Estimates for ideal, clean interfaces

- scandium trialuminide (111) on top of sodium arsenide (10$\bar{1}$0): estimated r2SCAN+rVV10 (remark: this method failed a lab check: work of separation) work of separation 0.71 J/m^2